crystal	space group	system	functional	result
Ca2MnPt3Ga4	P-4m2	-	ML-r2SCAN	density 8.89 g/cm³
Y8Pt	P-62m	-	ML-r2SCAN	highest plasma frequency 2.46 eV
Y5Au2Te	I4/mcm	-	ML-r2SCAN	interband ε2 (1.5 eV) 20.5
CaPd6Au	P4/mmm	-	ML-r2SCAN	elastic constant (C12) 118 GPa
orthorhombic Cu3Al(100)/monoclinic Y2SiO5(11-1) junction	-	-	ML-r²SCAN+rVV10	shortest distance across 1.85 Å
MgAl2Se4	Cc	-	ML-r²SCAN+rVV10 shifted to the HSE06 gap	birefringence at long wavelengths 0.0195
Sc8CO3P3	R-3	-	ML-r2SCAN	elastic constant (C33) 206 GPa
Ca3Au2S6	I213	-	ML-r²SCAN+rVV10	highest longitudinal phonon frequency at gamma 353 cm-1
CaV2F6	Pm	-	ML-r²SCAN+U shifted to the HSE06 gap	birefringence at long wavelengths 0.0165
Zr2B3Ir3WO16	Pnma	-	ML-r2SCAN	estimated least direct gap with spin-orbit coupling 1.32 eV
EuMgTePd6	P-31c	-	ML-r2SCAN	elastic constant (C12) 97 GPa
Y5Hg4Se	I4/m	-	ML-r²SCAN+rVV10	highest plasma frequency 3.26 eV
Ga22Pd3Au2	P-43m	-	ML-r2SCAN	absorption of a small sphere in water (400 to 700 nm) 7.80 μm²/μm³
Pd4SbP	Cmc21	-	ML-r2SCAN	resistivity times mean free path 22.4 ×10⁻¹⁶ Ω m²
BaLaGaTiO6	P212121	-	ML-r2SCAN	distance to the next conduction band 0.00 eV
Li5Zn2N3	R3m	-	ML-r2SCAN	largest longitudinal d 3.4 pC/N
Sr2Nb3Bi3	Pmmm	-	ML-r²SCAN+rVV10	unscreened plasma energy of free electrons 2.87 eV
Ac3NSe2	C2/c	-	ML-r²SCAN+rVV10	interband ε2 (1.5 eV) 3.58
CdTlInF6	P42nm	-	ML-r2SCAN	ionic permittivity 7.1
FeMn2Ru5	I4/mmm	-	ML-r2SCAN	lowest plasma frequency 3.32 eV
SnNb3O6	P63/mcm	-	ML-r2SCAN	interband ε2 (0.75 eV) 0.486
(011) ZrAl16Sb14Pt2N2 surface	P21	from the bulk band edges	ML-HSE06	electron affinity 3.97 eV
MgNb3VFe12	P-42m	-	ML-r2SCAN	Young's modulus 213 GPa
MgRh5Zn4	P4/mmm	-	ML-r2SCAN	interband ε2 (1.25 eV) 8.5